Estimates for ideal, clean interfaces

Formula  Functional  Remark  Work of separation per unit area [J/m²]
Pm-3m ZrIr3(100) on Pbcn FeAl3Si2(001)  ML-predicted r2SCAN+rVV10  -  5.5
Ag (110) grown on V3Sb (110)  ML-predicted r2SCAN+rVV10  -  3.53
Cd (10-11) grown on Sr4As2O (101)  ML-predicted r2SCAN+rVV10  this method failed a lab check: work of separation  1.07
Sb2Te (0001) grown on NbRh3 (110)  ML-predicted r2SCAN+rVV10  -  2.68